Estimates for ideal, clean interfaces

compound & functional & remark & work of separation [J/m²] \\
\hline
tetragonal AlInAs₂(001) [zincblende (100)] grown on tetragonal ZnSnAs₂(100) & ML-r²SCAN+rVV10 & - & 1.99 \\
CdI2-type PdTe₂(0001) grown on hexagonal NbSi₂(101̄1) & ML-r²SCAN+rVV10 & - & 1.78 \\
cubic V₃Sn(110) grown on orthorhombic Sr₂Ta₂O₇(010) & ML-r²SCAN+rVV10 & this method failed a lab check: work of separation & 2.13 \\
hexagonal Mg(0001) grown on cubic AuZn(110) & ML-r²SCAN+rVV10 & - & 2.02 \\
hexagonal CdS(0001)B grown on hexagonal BN(0001) & ML-r²SCAN+rVV10 & - & 0.31 \\
rhombohedral Bi₂Te₂Se(0001) grown on trigonal ZrSe₂(0001) & ML-r²SCAN+rVV10 & - & 0.23 \\
Fm-3m Pt(100) on P-6m2 WC(11-20) & ML-r²SCAN+rVV10 & - & 5.5 \\
Cmcm YSi(010) on P63/m Si3N4(10-10) & ML-r²SCAN+rVV10 & this method failed a lab check: work of separation & 2.46 \\
CsCl-type ErMg(111) grown on MAX-phase Ti₂GaN(101̄1) & ML-r²SCAN+rVV10 & - & 2.68 \\
tetragonal MoO₂(101) grown on cubic Ni₃Ge(110) & ML-r²SCAN+rVV10 & - & 2.61 \\
orthorhombic BaZnF₄(010) grown on rhombohedral RbTmS₂(0001) & ML-r²SCAN+rVV10 & - & 0.25 \\
P21/c Co2Al9(101) on Pm-3m RuAl(111) & ML-r²SCAN+rVV10 & - & 4.98 \\
hexagonal CaIn₂P₂(101̄2) grown on tetragonal LaCuOS(101) & ML-r²SCAN+rVV10 & - & 1.53 \\
Pb(111) on top of Mo-terminated Mo₂B(001) & ML-r²SCAN+rVV10 & this method has passed no lab check, and failed one on pairs that react & 2.53 \\
face-centered cubic Ag(110) grown on cubic ScPtSb(110) & ML-r²SCAN+rVV10 & this method failed a lab check: work of separation & 1.78 \\
orthorhombic Hf₃AlN(010) grown on tetragonal Ta₂Se(001) & ML-r²SCAN+rVV10 & - & 2.05 \\
Imma BaAg2(112) on Fm-3m Ar(110) & ML-r²SCAN+rVV10 & this method failed a lab check: work of separation & 0.13 \\
Bi(0001) on Si2N2O(110) (sinoite structure) & ML-r²SCAN+rVV10 & this method failed its lab check & 0.51 \\
monoclinic ScNbO₄(111̄) grown on β-Li₃Sb(110) & ML-r²SCAN+rVV10 & - & 0.93 \\
Fm-3m Pt(100) on F-43m VFeSb(100) & ML-r²SCAN+rVV10 & this method failed a lab check: work of separation & 4.23 \\
P41212 TeO2(110) on R-3m RbLuS2(0001) & ML-r²SCAN+rVV10 & - & 0.96 \\
Pm-3m YbHg(111) on P42/mnm GeO2(101) & ML-r²SCAN+rVV10 & this method failed a lab check: work of separation & 2.56 \\
orthorhombic LaScO₃(001) grown on cubic PtP₂(110) & ML-r²SCAN+rVV10 & - & 1.48 \\
face-centered cubic Ag(100) grown on tetragonal Cu₂ZnSiTe₄(001) & ML-r²SCAN+rVV10 & this method failed a lab check: work of separation & 1.04 \\